Machine-learning estimates, not calculations

Within ML-HSE06, the 1NN complex of Ti occupying one Hf site with Ta occupying one Hf site in monoclinic HfO2 [P21/c] (remark: shallow levels aren't counted) is found to have a location of ε(-1/-2) above the valence band edge of 5.28 eV.